Estimates, from a fitted model

# ML-estimated optical refractive index
CsZrTeN is 2.7
Tl2Cu2(SO4)3 is 1.8
Cd4SO7 is 1.9
Br6PtRb2 is 2.1
Mg3(TlO3)2 is 2.1
HfBa2PtO6 is 2.3
K2Co2S3O12 is 1.6
YTiBrN2 is 2.7
KSrIO is 1.8
Fe2TeO5 is 2.3
CsAlZrO4 is 1.8
Cs2Rb2ZnI2Cl4 is 1.6
TaCoO4 is 2.4
Tl2SiCl0.15F5.85 is 1.6
TmGaO3 is 1.9
BGe2O6Rb (P212121, #19) is 1.7
MgZrO3 is 2.0
Zn0.29Be0.71Se is 2.4
GeBi2O4 is 2.4
KIn(VS4)2 is 2.5
RbBSi2O6 is 1.6
Na2Pr9Er3O19 is 2.0
NiTiC2O7 is 2.0
Rb11Ta3Zn2F30 is 1.4